Learned estimates of DFT results for possibly hypothetical materials (not calculations):

When 44Ta₂O₅-33Al₂O₃-17Y₂O₃-6B₂O₃ glass (mol%) is calculated with ML-r²SCAN (remark: a learned potential made the glass), the low-frequency dielectric constant is 14.2.
When amorphous SiO2/HfO2 with an oxide layer of 75% Rb and 25% Tb is calculated with ML-r²SCAN (remark: a learned potential made the glass; this method failed a lab check; the HfO2 is largely crystalline), the V_th shift is -1.712 V.
We ran ML-r2SCAN with hybrid band edges on the Al₀.₇Dy₀.₃O₀.₉₁N₀.₃₉/GaN interface (remark: a learned potential made the glass; this method failed a lab check; 4f levels left out) and found that its electron injection barrier is 1.60 eV.
When the Se vacancy in arsenic selenide (space group Pnma, no. 62) (at the allowed chemical potentials that minimize its formation energy) is calculated with ML-r2SCAN+rVV10 with HSE06 band edges (remark: further charges may be stable), the formation energy ΔE_f with the Fermi level at the center of the bandgap is 0.82 eV.
When Mg hopping between interstitial positions in warwickite MgScO₄B (ion charge: 2, path: the easiest) is calculated with ML-HSE06 on a learned potential's paths, the diffusion barrier is 0.57 eV.
When the Ta(F) alloy at 700 K is calculated with ML-r²SCAN, the free energy of solute segregation to grain boundaries is -1.40 eV.
We ran ML-r2SCAN+rVV10 with HSE06 band edges on the Sn(100)/ZnTiO₃(0001) interface and found that its Φ_Bn is 1.79 eV.
We ran ML-r²SCAN on NbRh/GaSb(100) and found that its interface energy is 0.47 J m⁻².
We ran ML-r²SCAN on Cu₁₀K₂Sb₅P₁₀ (space group Pm, no. 6) and found that its intraband plasma frequency is 2.28 eV.
We ran ML-HSE06 with spin–orbit coupling on the CdSe₀.₁₈₇₅Te₀.₈₁₂₅/MgS₀.₀₆₂₅Te₀.₉₃₇₅ interface grown on Zn₀.₅Cd₀.₅Te(001) (remark: this method failed a lab check) and found that its conduction band lineup (MgS₀.₀₆₂₅Te₀.₉₃₇₅ measured from CdSe₀.₁₈₇₅Te₀.₈₁₂₅) is 1.15 eV.
When trigonal HfS₂(0001) contacted by cubic HfW₂(100) is calculated with ML-r2SCAN+rVV10 with HSE06 band edges (remark: this method failed a lab check), the Φ_Bn is 0.23 eV.
When GaAlO₂F₂ (space group R3, no. 146) is calculated with ML-HSE06+D3, the formation enthalpy is -2.92 eV atom⁻¹.
We ran an ML model of a dielectric-dependent hybrid with spin–orbit coupling on BaHf0.75Ge0.25O3/BaZr0.25Ti0.75O3 on La0.5Y0.5AlO3(001) (remark: this method failed a lab check) and found that its conduction band lineup (BaZr₀.₂₅Ti₀.₇₅O₃ measured from BaHf₀.₇₅Ge₀.₂₅O₃) is -2.14 eV.
When CHOF₃(010) (space group Cmc2₁, no. 36) is calculated with ML-r²SCAN, the surface energy per unit area is 0.08 J m⁻².
We ran ML-r2SCAN with HSE06 band edges on WIr/ZnS(001) (remark: this method failed a lab check) and found that its Φ_Bn is 1.28 eV.
We ran ML-r²SCAN on Hg₃NpO₆H₂ (space group Fdd2, no. 43) and found that its hole mass is 2.91 mₑ.
When the Mg-Os-Pb compound Mg₂OsPb (space group P4/mmm, no. 123) is calculated with ML-r²SCAN, the shear modulus of elasticity is 30.1 GPa.
We ran ML-RPBE on Co₂SrGeAs(100) (space group I4mm, no. 107) and found that its CO adsorption energy (RPBE) is -1.77 eV.
We ran ML-r2SCAN with HSE06 band edges on H at an interstitial site in α-lithium orthoborate (at the allowed chemical potentials that minimize its formation energy) (remark: further charges may be stable) and found that its formation energy ΔE_f with the Fermi level at the center of the bandgap is 2.11 eV.
When the (100) surface of CdZnHf2As4 (space group I-4) (from the bulk band edges) is calculated with ML-r²SCAN, the ionisation energy is 5.23 eV.
When Sc₂Pt/GaN(0001) is calculated with ML-r²SCAN, the interface energy is -0.64 J m⁻².
We ran ML-r²SCAN on TaV3Co5Cu16Ni15 (space group P4/mmm) and found that its formation enthalpy is -0.03 eV atom⁻¹.
When Nb4GaAgC2 (space group P-6m2) is calculated with ML-r²SCAN, the intraband plasma frequency is 3.39 eV.
When the Sc-Mg-Pd compound ScMg₄Pd₅ (space group P4/mmm, no. 123) is calculated with ML-r²SCAN, the estimated band gap is 0.00 eV.
When N substituting for O in barium titanium oxide Ba₄Ti₃O₁₀ (space group Fmm2, no. 42) is calculated with ML-HSE06 (remark: further charges may be stable), the (0/-1) charge transition level above the VBM is 1.74 eV.
We ran ML-r2SCAN+rVV10 on As₄Ge₂Se₈₂Zr₁₂ glass (remark: a learned potential made the glass) and found that its density ρ is 4.44 g/cc.
When La6Ir2In (space group C2/m) is calculated with ML-GGA-PBEsol, the estimated band gap is 0.00 eV.
We ran ML-r²SCAN on the strontium gold antimonide Sr₂AuSb (space group Fm-3m, no. 225) and found that its κ_L (avg., isotopically pure, 300 K, r2SCAN-BTE) is 0.95 W m-1 K-1.
We ran ML-r²SCAN on the lutetium indium oxide LuInO₃ (space group Pnma, no. 62) and found that its κ_L (avg., isotopically pure, 300 K, r2SCAN-BTE) is 1.93 W m-1 K-1.
We ran an ML model of the study of a defect (r2SCAN, against HSE06's band edges) on Bi on Se's site in Al4C2SeS (space group I-4) (remark: further charges may be stable) and found that its defect formation energy E_f (E_F at midgap, most favorable chemical potentials) is 2.99 eV.
When the gold gallium sulfide AuGaS₂ (space group I-42d, no. 122) is calculated with ML-r²SCAN, the κ_L (avg., isotopically pure, 300 K, r2SCAN-BTE) is 0.51 W m-1 K-1.
We ran ML-r²SCAN on ZnN₂H₄ (space group P2₁/c, no. 14) (remark: without LO-TO splitting) and found that its highest Γ-point phonon frequency is 3562 cm-1.